## glassy Si₀.₅₃Al₀.₄₇O₁.₀₇N₀.₄₆
ML-r2SCAN+rVV10 results
remark: a learned potential made the glass
Young's modulus: 150 GPa

## glassy S₆₇Te₁₇Ti₁₆
ML-r2SCAN+rVV10 results
remark: a learned potential made the glass
Young's modulus: 21.8 GPa

## amorphous Fe32Co21La30B17
ML-r²SCAN results
remark: a learned potential made the glass; the modulus is about 15% above a fully relaxed glass's
Young's modulus: 58 GPa

## glassy Li₂O-SiO₂-ZrO₂ (molar ratio 26.6:48.1:25.3)
ML-r2SCAN+rVV10 results
remark: a learned potential made the glass
Young's modulus: 83 GPa

## glassy TiO₂-Y₂O₃ (molar ratio 81.7:18.3)
ML-r2SCAN+rVV10 results
remark: a learned potential made the glass
Young's modulus: 122 GPa

## glassy La₂O₃-Al₂O₃-BaO (molar ratio 40.5:31.9:27.6)
ML-r2SCAN+rVV10 results
remark: a learned potential made the glass
Young's modulus: 75 GPa

## glassy Se₅₆Sb₃₉S₅
ML-r2SCAN+rVV10 results
remark: a learned potential made the glass
Young's modulus: 19.7 GPa

## a-Fe₆₆Co₁₂B₁₁Zr₁₁
ML-r²SCAN results
remark: a learned potential made the glass; the modulus is about 15% above a fully relaxed glass's
Young's modulus: 141 GPa

## glassy C₁₆H₄₇N₈Si₂₉ (ρ = 2.086 g/cm³)
ML-r2SCAN+rVV10 results
remark: a learned potential made the glass
Young's modulus: 93 GPa

## glassy In₂O₃-Al₂O₃-P₂O₅ (molar ratio 45:40:15)
ML-r2SCAN+rVV10 results
remark: a learned potential made the glass
Young's modulus: 106 GPa

## amorphous Ti46Pb30Zr24 oxide
ML-r2SCAN+rVV10 results
remark: a learned potential made the glass
Young's modulus: 77 GPa

## glassy In₂O₃-GeO₂-SnO₂ (molar ratio 50.4:37.6:12)
ML-r2SCAN+rVV10 results
remark: a learned potential made the glass
Young's modulus: 101 GPa

## glassy Te₅₄Ta₃₇S₉
ML-r2SCAN+rVV10 results
remark: a learned potential made the glass
Young's modulus: 40.5 GPa

## glassy SiO₂-MgO-Y₂O₃ (molar ratio 57.1:33:9.9)
ML-r2SCAN+rVV10 results
remark: a learned potential made the glass
Young's modulus: 94 GPa

## glassy Si₀.₅₅La₀.₂₅B₀.₁₄Al₀.₀₆O₀.₈₇N₀.₆
ML-r2SCAN+rVV10 results
remark: a learned potential made the glass
Young's modulus: 100 GPa

## amorphous P50Y32Al18 oxide
ML-r2SCAN+rVV10 results
remark: a learned potential made the glass
Young's modulus: 75 GPa

## glassy Nb₂O₅-Ta₂O₅-Bi₂O₃ (molar ratio 50:30:20)
ML-r2SCAN+rVV10 results
remark: a learned potential made the glass
Young's modulus: 69 GPa

## glassy Ta₂O₅-GeO₂-P₂O₅ (molar ratio 39.6:56.1:4.3)
ML-r2SCAN+rVV10 results
remark: a learned potential made the glass
Young's modulus: 75 GPa

## amorphous W81Zr10Si9
ML-r²SCAN results
remark: a learned potential made the glass; the modulus is about 15% above a fully relaxed glass's
Young's modulus: 202 GPa

## a-Zr₆₉Cu₂₀P₁₁
ML-r²SCAN results
remark: a learned potential made the glass; the modulus is about 15% above a fully relaxed glass's
Young's modulus: 87 GPa

## glassy SiO₂-PbO (molar ratio 59:41)
ML-r2SCAN+rVV10 results
remark: a learned potential made the glass
Young's modulus: 43.6 GPa

## glassy S₃₉Sb₃₂As₂₉
ML-r2SCAN+rVV10 results
remark: a learned potential made the glass
Young's modulus: 22.2 GPa

## amorphous Ge33W12Te55
ML-r2SCAN+rVV10 results
remark: a learned potential made the glass
Young's modulus: 29.2 GPa

## glassy Ta₂O₅-Nb₂O₅-HfO₂ (molar ratio 69.5:21:9.5)
ML-r2SCAN+rVV10 results
remark: a learned potential made the glass
Young's modulus: 87 GPa